A fitted model's guesses (not calculations)

Q: What does ML-r²SCAN+rVV10 give for Y7LaRbK7Se12 in Pmm2?
A: The modulus of rigidity is 19.1 GPa.

Q: What does ML-r²SCAN, quasi-harmonic to first order give for the aluminum molybdenum oxide AlMoO4 in C2/m?
A: The mean linear thermal expansion coefficient at 300 K from r2SCAN is 4.8 10⁻⁶/K.

Task: estimate the ML-r²SCAN+rVV10 result for Cl and O on each other's sites in C10H14Cl4CoO4 in C2/c (charge: 0).
Answer: formation energy of a pair of neighbouring anti-site defects 3.07 eV

Task: estimate the ML-r²SCAN+rVV10 result for CsMgAt2Cl in P4/mmm.
Answer: formation energy per atom -1.52 eV per atom

Task: estimate the ML-r²SCAN result for the barium cerium oxide Ba2Ce3O8 in C2/m.
Answer: r2SCAN electronic dielectric constant 4.15

Task: estimate the ML-r²SCAN on a learned potential's paths result for Tl vacancy migration in thallium molybdenum oxide Tl2Mo3O12 in C2/c (ion charge: 3, path: the easiest).
Answer: barrier height for migration 1.47 eV

Q: What does ML-r²SCAN give for Ba6AuZn2 in C2/m?
A: The plasma energy is 2.03 eV.

Task: estimate the ML-r²SCAN+rVV10 result for PdAs2(111) (Pa-3) on a Cr2AlC(0001) (P63/mmc) substrate (remark: this method failed a lab check).
Answer: separation work 3.78 J/m²

Q: What does ML-r²SCAN+rVV10 give for a (20-25) slab of Cs-Rb-Au compound CsRbAu in R3m?
A: The surface energy γ is 0.11 J/m².

Task: estimate the ML-HSE result for BaSi2Se5 in I-42d.
Answer: predicted band gap 3.12 eV

Task: estimate the ML-r²SCAN result for the magnesium platinum oxide MgPtO3 in Cmcm.
Answer: average electron effective mass 1.28 mₑ

Task: estimate the ML-r²SCAN result for the (001) surface of SrLaBS4 in P21/m (from the bulk band edges).
Answer: ionization potential 3.63 eV

Task: estimate the ML-DD-RSH-CAM result for Br_S in PdRb6Ge2S8 in P-1 (remark: further charges may be stable).
Answer: (1+/0) level relative to the valence band maximum 2.64 eV

Q: What does ML-r²SCAN give for the Mn-Ti compound MnTi4 in Immm?
A: The formation energy per atom is -0.02 eV per atom.

Q: What does ML-r²SCAN give for a (101) slab of Nb-Y compound NbY2 in Fddd?
A: The electron work function is 3.18 eV.

Task: estimate the ML-r²SCAN result for a neutral Au vacancy in TiAuSi in P2/m (Au-rich).
Answer: E_f 0.91 eV

Task: estimate the ML-r²SCAN result for a (100) slab of scandium tantalum tungsten carbide Sc2TaWC4 in P2/m.
Answer: electron work function 3.61 eV

Q: What does ML-HSE06, on the structure from r²SCAN+U give for CoPtGe2O6 in P-3m1?
A: The electronic dielectric constant is 4.36.

Q: What does ML-r²SCAN+U give for NiV3O9 in Ima2?
A: The formation energy per atom is -1.96 eV per atom.

Task: estimate the ML-r²SCAN+rVV10 result for Cs2Na4Hg2H5Cl5 in C2.
Answer: formation energy per atom -1.13 eV per atom

Q: What does ML-r²SCAN give for a dilute P impurity in titanium (Ti) in P63/mmc?
A: The ΔH_sol (elemental solute reference) is -1.82 eV.

Task: estimate the ML-r²SCAN with HSE06 band edges result for Hf on La's site in La2SiO5 in P21/c (remark: further charges may be stable).
Answer: (0/1−) level relative to the valence band maximum 5.74 eV

Task: estimate the ML-r²SCAN result for Vac_Ag^× in Ag3In4Sc4Y4S3 in R-3m (Ag-rich).
Answer: E_f 0.77 eV

Task: estimate the ML-r²SCAN and r²SCAN+rVV10 result for GaGeO3 in P-31m.
Answer: εs 8.8

Q: What does ML-HSE give for In3CdGeAs5 in P21?
A: The predicted band gap is 0.47 eV.

Task: estimate the ML-r²SCAN+U result for the hafnium vanadium nickel oxide Hf4V2Ni3O18 in P2/m.
Answer: hole mass 3.6 mₑ

Q: What does ML-r²SCAN+rVV10 give for a (301) slab of strontium zinc sulfide Sr2ZnS3 in Pnma?
A: The surface energy γ is 0.73 J/m².

Q: What does ML-r²SCAN give for the barium sodium fluoride BaNaF5 in Immm (at 300 K)?
A: The isotope-pure lattice thermal conductivity (LTC) is 1.42 W/m·K.

Q: What does ML-r²SCAN give for Vac_C^× in Hf4Ge2CN in P2 (C-rich)?
A: The E_f is 2.75 eV.

Q: What does ML-r²SCAN+rVV10 give for amorphous Hf69Zr20Si11 oxide (remark: a learned potential made the glass)?
A: The gravimetric density is 7.93 g/cm^3.

Task: estimate the ML-r²SCAN result for Vac_Ir^× in Mg-Ir-Ru compound Mg6Ir2Ru in P-3m1 (Ir-rich).
Answer: E_f 1.76 eV

Task: estimate the ML-HSE result for a (010) slab of nickel calcium copper oxide Ni3CaCu4O8 in Pmmm (from the bulk band edges).
Answer: ionization potential 5.58 eV